Surrogate-model predictions

ML-HSE06 run on cubic In2O3, vanadium interstitial defect complexed with substitutional silicon on the indium site finished: binding energy (positive if they attract) (Fermi level at the conduction band's bottom) = 0.58 eV
ML-HSE06 run on cuprite (Cu2O), V_O-Fe_i complex finished: neutral complex dissociation energy = 0.42 eV
ML-predicted HSE06 run on 4H-SiC, N_i defect next to one Ta atom in place of a host Si atom finished: energy lowering upon pairing, Ta_Si(+1) + N_i(+1) → Ta_Si–N_i(+2) = 0.11 eV
surrogate HSE06 run on B4 ZnO, Sn_Zn substitutional defect immediately neighbouring an extra Mn atom between lattice sites finished: binding energy (attraction positive) for Sn_Zn(+1) + Mn_i(0) + e⁻ → Sn_Zn–Mn_i(0) = 0.76 eV
estimated HSE06 run on zinc-blende CdTe (F-43m), Si on the Cd site next to a V_Cd vacancy finished: energy released by the reaction Si_Cd(+2) + v_Cd(0) → Si_Cd–v_Cd(+2) = 0.35 eV
surrogate HSE06 run on monoclinic HfO2 (P21/c), nearest-neighbor pair of a Cu_i interstitial and substitutional Ta on the Hf sublattice finished: binding energy (positive if they attract) (Fermi level at the host's own trapped hole's level) = -0.83 eV
surrogate HSE06 run on cubic CaF2, carbon at a calcium site next to interstitial fluorine finished: binding energy for C_Ca(+2) + F_i(+1) → C_Ca–F_i(+3) = 0.53 eV
estimated HSE06 run on α-Al2O3, nearest-neighbour pair of one As atom in place of a host O atom and Y on the Al sublattice finished: binding energy (positive if they attract) (between neutral defects) = 0.27 eV
ML-estimated HSE06 run on zinc-blende ZnSe, Mg on Zn's site next to interstitial Cu finished: pair binding energy for a Fermi level at the valence band's top = 0.15 eV
estimated HSE06 run on rhombohedral LaAlO3, nearest-neighbour pair of Mg substituting for Al and the C_i defect finished: binding energy (positive if they attract) (Mg_Al(-1) + C_i(-1) → Mg_Al–C_i(-2)) = 0.12 eV
ML-HSE06 run on monoclinic ZrO2, interstitial oxygen beside boron in place of one zirconium atom finished: binding energy in the neutral charge state = 1.3 eV
estimated HSE06 run on rutile SnO2, nearest-neighbor pair of a sodium atom at an interstitial site and substitutional sulfur on the oxygen sublattice finished: fixed-charge binding energy (q = +7) = -1.47 eV
surrogate HSE06 run on β-Ga2O3, O interstitial with Sr on the Ga sublattice as its nearest neighbour finished: charge-conserving binding energy for Sr_Ga(-1) + O_i(0) → Sr_Ga–O_i(-1) = 0.48 eV
ML-predicted HSE06 run on zircon-type ZrSiO4, Y_Zr-K_i pair finished: binding energy (positive if they attract) (Y_Zr(-1) + K_i(-1) → Y_Zr–K_i(-2)) = -0.1 eV
surrogate HSE06 run on wurtzite GaN, nearest-neighbor pair of a Be_i interstitial and rhenium replacing a gallium atom finished: binding energy of the complex formed via Re_Ga(+2) + Be_i(+2) → Re_Ga–Be_i(+4) = -1.74 eV
estimated HSE06 run on bulk 2H-MoS2, nearest-neighbour configuration of Sc at a site normally held by Mo and the La_Mo substitutional defect finished: binding energy of the neutral pair = 1.06 eV